Estimates, from a fitted model

# ML-estimated highest phonon frequency [meV]; ML-estimated enthalpy of formation from the elements [eV/atom]
ordered LiSe₀.₅S₁.₅ (space group No. 14) = 55 -0.75
Cs2.97Tb0.03NbO8 = 110 -1.59
Sr₀.₉Mg₀.₁GeO₃ = 110 -2.64
BeMoH₂O₅ = 290 -1.88
Ce₁.₁₇Co₆.₈₃O₁₂ = 85 -1.68
Mg₂Pb₅Se₃O₁₅ = 110 -1.42
Sr₄P₂(S₂O₇)₃ = 150 -2.24
PrTmGaFeO₆ = 87 -2.92
K4CuMo3O12 = 120 -2.05
ScB₀.₆₉₇₅Ni₀.₂₃₂₅ = 74 -0.67
Cd₀.₃Zn₀.₇CO₃ = 180 -1.64
NaB = 120 0.03
Ga₄CsClO₆ = 110 -2.16
ZnAs₂S₆ = 55 -0.27
Be₃MnTe₄ (space group No. 31) = 58 -0.51
GaSi₂ = 52 0.00